ML estimates for known or invented materials

ML-r2SCAN run on CaSbO(AsO4) in Pbca finished: bulk modulus = 59 GPa
ML-r²SCAN+rVV10 run on Sr4SnS5 in I4/m finished: bulk modulus = 55 GPa
ML-r²SCAN+U run on TaSi2O6 in P-1 finished: bulk modulus = 66 GPa
ML-PBEsol run on Sc6Ti8N7 in P-3m1 finished: bulk modulus = 149 GPa
ML-r2SCAN run on YNi9Si3 in P-43m finished: bulk modulus = 196 GPa
ML-r2SCAN run on Pd5PtBi2 in Pbam finished: bulk modulus = 146 GPa
ML-PBEsol run on LuNiB in P-6m2 finished: bulk modulus = 142 GPa
ML-LDA run on Hf3Ga4Si4 in Pnma finished: bulk modulus = 131 GPa
ML-r2SCAN run on Hf3MnNb2Se6S in I4mm finished: bulk modulus = 89 GPa
ML-r²SCAN+rVV10 run on MgPt2Sn in P63/mmc finished: bulk modulus = 144 GPa
ML-r2SCAN run on Sc2AlCo2Cu in Cmmm finished: bulk modulus = 111 GPa
ML-r2SCAN run on TmCuO2 in R-3m finished: bulk modulus = 138 GPa